Machine-learning estimates, not calculations

formula	method	remark	work of separation [J/m²]
film of tetragonal Cu2HgGeS4(001) on cubic Cu3TaSe4(100)	estimated r2SCAN+rVV10	-	0.71
Pbcm TlF(100) on Pmc21 AlInN2(010) [wurtzite (10-10)]	estimated r2SCAN+rVV10	-	0.67
film of monoclinic Nb6C5(11-1) on tetragonal FePt(001)	estimated r2SCAN+rVV10	-	3.76
RuAl(110)/TiSi2(010) (C54 structure) interface	estimated r2SCAN+rVV10	this method has passed no lab check, and failed one on pairs that react	4.33
film of P-Ti3AlC(110) on hexagonal PbI2(0001)	estimated r2SCAN+rVV10	this method failed a lab check: work of separation	1.43
film of cubic Ir(111) on monoclinic YTaO4(010)	estimated r2SCAN+rVV10	this method failed a lab check: work of separation	0.96
film of rhombohedral PdCoO2(01-12) on cubic LuPd(110)	estimated r2SCAN+rVV10	-	3.23
P-3m1 NiTe2(0001) on Pm-3m TmAu(110)	estimated r2SCAN+rVV10	-	1.7
film of tetragonal MoO2(101) on hexagonal BaAgSb(0001)	estimated r2SCAN+rVV10	this method failed a lab check: work of separation	0.93
Fd-3m Bi2Ru2O7(111) on Fm-3m AcH2(111)	estimated r2SCAN+rVV10	-	3.79
film of hexagonal SrAg5(11-21) on MgCu2-type YPt2(110)	estimated r2SCAN+rVV10	-	2.36
Bi(0001)/YF3(010) (β-YF3 type) interface	estimated r2SCAN+rVV10	this method failed a lab check: a work of adhesion's change between two substrates	0.21